Estimated by a model fitted to DFT

compound, method, work of separation [J/m²]
InTaO4(010)/tetragonal ZrO2(100) junction, ML-estimated r2SCAN+rVV10, 1.69
Zr2Ni(110)/TaIr3(100) junction, ML-estimated r2SCAN+rVV10, 5.69